Machine-learning estimates, not calculations

When N(O)–W(Y) in cubic Y2O3 is calculated with ML-predicted HSE06 hybrid DFT, the E_bind (positive if bound) for (N(O)-W(Y))^••••• formed from N(O)^•• + W(Y)^••• is -0.85 eV.
We ran ML-predicted HSE06 hybrid DFT on migration of the Hf(C)–V(C) pair in 4H-SiC (2+ charge state) and found that its migration barrier is 5.73 eV.
We ran ML-estimated HSE06 hybrid DFT on Cl(N)–Mn(i) in gallium nitride (GaN) (remark: shallow levels aren't counted) and found that its trap depth Ec − Et (+4/+3) is 2.44 eV.
We ran estimated HSE06 hybrid DFT on interstitial W diffusion in α-quartz GeO2 (3+ charge state) and found that its migration barrier is 1.48 eV.
When B(Ca)–V(F) in fluorite CaF2 is calculated with ML-estimated HSE06 hybrid DFT, the E_bind (positive if bound) for (B(Ca)-V(F))^× formed from B(Ca)′ + V(F)^• is 1.59 eV.
When Ba on Al's site next to interstitial vanadium (V, which isn't a vacancy) in α-Al2O3 in R-3c is calculated with ML-estimated HSE06 hybrid DFT (remark: shallow levels aren't counted), the trap depth Ec − Et (+4/+3) is 8.03 eV.
We ran ML-HSE06 hybrid DFT on S(O)–V(In) in bixbyite In2O3 in Ia-3 and found that its E_bind (positive if bound) for (S(O)-V(In))^• formed from S(O)^• + V(In)^× is 4.85 eV.
We ran ML-HSE06 hybrid DFT on Ge on Zn's site next to interstitial Mn in wurtzite ZnO in P63mc (remark: shallow levels aren't counted) and found that its trap level Et − Ev (+4/+3) is 0.87 eV.
We ran ML-predicted HSE06 hybrid DFT on Pt(Si)–N(i) in Si (remark: shallow levels aren't counted) and found that its trap depth Ec − Et (0/-1) is 0.45 eV.
When V(Al)–N(i) in aluminum nitride (AlN) is calculated with estimated HSE06 hybrid DFT, the E_bind (positive if bound) for (V(Al)-N(i))^•• formed from V(Al)^• + N(i)^• is 3.84 eV.
When migration of the Ca(Zr)–V(Zr) pair in monoclinic ZrO2 (6- charge state) is calculated with ML-r2SCAN meta-GGA, the migration barrier is 2.61 eV.
When a vacancy of Hf next to interstitial Ni in monoclinic HfO2 in P21/c is calculated with estimated HSE06 hybrid DFT (remark: shallow levels aren't counted), the trap level Et − Ev (-1/-2) is 1.97 eV.
We ran ML-predicted HSE06 hybrid DFT on As on Ga's site next to Br on As's site in zinc-blende GaAs in F-43m (remark: shallow levels aren't counted) and found that its trap level Et − Ev (+2/0) is 0.96 eV.
We ran surrogate HSE06 hybrid DFT on S(C)–F(i) in diamond (C) and found that its E_bind (positive if bound) for neutral pair from neutral constituents is 5.6 eV.
When Ca(Si)–V(N) in beta-Si3N4 is calculated with estimated HSE06 hybrid DFT (remark: shallow levels aren't counted), the trap level Et − Ev (-1/-2) is 4.26 eV.
We ran ML-predicted HSE06 hybrid DFT on As(In)–P(In) in indium phosphide (InP) and found that its E_bind (positive if bound) for (As(In)-P(In))^• formed from As(In)^× + P(In)^• is 0.58 eV.
We ran ML-estimated HSE06 hybrid DFT on V(Zn)–Ni(i) in zinc telluride (ZnTe) and found that its E_bind (positive if bound) for (V(Zn)-Ni(i))^× formed from V(Zn)′ + Ni(i)^• is 1.49 eV.
We ran ML-predicted r2SCAN meta-GGA on migration of the Br(O)–V(O) pair in β-Ga2O3 (1+ charge state) and found that its migration barrier is 3.6 eV.
We ran ML-estimated r2SCAN meta-GGA on O migration by the vacancy mechanism in AlAs in F-43m (zinc-blende, on As's site, paired with a vacancy of As, charge +2) and found that its migration barrier is 2.6 eV.
We ran surrogate HSE06 hybrid DFT on C on Ti's site next to Te on O's site in anatase TiO2 in I41/amd and found that its E_bind (positive if bound) for Fermi level at the host's own trapped hole's level is 2.03 eV.
When Re(Zn)–Si(Zn) in zinc selenide (ZnSe) is calculated with surrogate HSE06 hybrid DFT, the E_bind (positive if bound) for neutral pair from neutral constituents is 0.51 eV.
We ran ML-estimated HSE06 hybrid DFT on Hf(In)–S(As) in CuAu-type In0.5Ga0.5As (ordered alloy phase) and found that its E_bind (positive if bound) for (Hf(In)-S(As))^× formed from Hf(In)^• + S(As)^• + 2 e⁻ is -0.19 eV.
We ran ML-estimated HSE06 hybrid DFT on Al(Si)–V(Si) in quartz (SiO2) in P3_221 and found that its E_bind (positive if bound) for (Al(Si)-V(Si))^× formed from Al(Si)^× + V(Si)^× is 1.82 eV.
When migration of the Sr(Mg)–V(Mg) pair in magnesium oxide (MgO) (2- charge state) is calculated with ML-predicted r2SCAN meta-GGA, the migration barrier is 2.56 eV.